Machine-learning estimates, not calculations

crystal  symmetry  case  theory  migration barrier [eV]
zirconium oxide (ZrO₂)  P4₂/nmc  Alᵢ migration, tetragonal, +3 charge state  ML-predicted HSE06 hybrid DFT  2.19